Values estimated by a neural network for materials that may not exist (not calculations)

Crystal  Symmetry  Case  Theory  Remark  Result
K2BiSbS4(11-3) surface  Cm  -  ML-r2SCAN+rVV10  -  surface energy per unit area 0.38 J/m²
Cd2MgSiTe3S  Cm  at 300 K  ML-r2SCAN+rVV10  -  κ_L (isotopically pure) 2.52 W/(m K)
Pd3Ge3Bi4(105) surface  I4/m  -  ML-r2SCAN+rVV10  -  vacuum work function 4.28 eV
Ba2SmBiO6(100) surface  Fm-3m  -  ML-DFT-r2SCAN  -  surface energy per unit area 1.01 J/m²
amorphous Ag14S86  -  -  ML-r2SCAN with HSE06's shift  a learned potential made the glass; this method failed a lab check  predicted Tauc gap 1.40 eV
PrEuYZn11Cu  P4/m  neutral Y vacancy, Y-rich  ML-DFT-r2SCAN  -  defect formation enthalpy ΔH_f 3.00 eV
BeTiN2  P2_1/c  -  ML-DFT-HSE06  -  predicted band-gap energy 2.29 eV
Sr2Mg2Au  C2/c  -  ML-DFT-r2SCAN  -  plasma frequency ω_p 3.22 eV
TlTcF6  R-3m  -  ML-DFT-r2SCAN  -  E_f -2.30 eV atom⁻¹
C2/c Y2MoO6(010) on Pnma LaCrO3(110)  -  -  ML-r2SCAN+rVV10 with HSE06 band edges  -  valence band offset (film relative to the substrate) -0.90 eV
BaAg2O4(001) surface  I4_1/a  -  ML-DFT-r2SCAN  -  valence band maximum below the vacuum level 5.00 eV
Mn3CuPo4  P4/nmm  neutral polonium monovacancy, at the Po-rich extreme  ML-DFT-r2SCAN  -  defect formation enthalpy ΔH_f 2.05 eV
LaAlTe3  C2/m  tellurium monovacancy, at the chemical potential limit most favorable to the defect  ML-r2SCAN+rVV10 with HSE06 band edges  further charges may be stable  defect formation energy E^f for a mid-gap Fermi level 1.73 eV
Ag3S2O7  P-1  neutral S vacancy, S-rich  ML-DFT-r2SCAN  -  defect formation enthalpy ΔH_f 4.84 eV
NiHf3S6  C2/m  Hf and Ni on each other's sites, charge: 0  ML-DFT-r2SCAN  -  close anti-site pair energy 1.45 eV
In0.375Ga0.625As0.875Sb0.125/InAlP (25% In) (substrate: GaAs0.5P0.5(110))  -  -  ML-HSE06 + spin-orbit coupling  this method failed a lab check  valence band offset (first layer relative to the second layer) 1.42 eV
amorphous (In2O3)0.493(SnO2)0.358(SiO2)0.149  -  -  ML-DFT-r2SCAN  a learned potential made the glass  ε_s 14.7
W3Sc2(SeO3)6  R-3c  -  ML-DFT-r2SCAN  without LO-TO splitting  ω_max(Γ) 923 cm⁻¹
Sc4RhGaAl2  R-3m  -  ML-DFT-r2SCAN  -  shear modulus of elasticity 43.7 GPa
ZrSO4  P2/c  -  ML-r2SCAN+U, with HSE06's ε∞  -  static dielectric constant ε_0 14.4
LiSc(CO3)2(10-10) surface  R-3  from the bulk band edges  ML-DFT-HSE06  -  valence band maximum below the vacuum level 9.25 eV
BiGaIn2S6  C2/c  -  ML-r2SCAN+rVV10  -  effective mass of holes 1.66 m0
Al3In3S7  P-1  -  ML-DFT-r2SCAN  -  Tr(κ_L)/3 of the isotopically pure material at 300 K (BTE, r2SCAN functional) 0.93 W/(m K)
YFeCuSb2  I-4m2  interstitial antimony (Sb_{i}) diffusion, path: the easiest  ML-r2SCAN on a learned potential's paths  -  migration barrier E_m 0.35 eV